Surrogate-model predictions

With ML-HSE06, we obtain for the complex formed by a N-for-O substitution and a Ta-for-In substitution in bixbyite indium oxide (space group #206) a binding energy (N_O^{+} + Ta_In^{2+} -> (N_O-Ta_In)^{3+}, > 0 is attractive) of -0.27 eV.

With ML-predicted HSE06, we obtain for B diffusing interstitially in monoclinic hafnium oxide (1- charge state) a migration barrier of 1.89 eV.